{"formula": "Zr2Ag on GaN(0001)", "xc": "ML-r2SCAN with HSE06 band edges", "remark": "this method failed a lab check", "n-type Schottky barrier height [eV]": 1.03}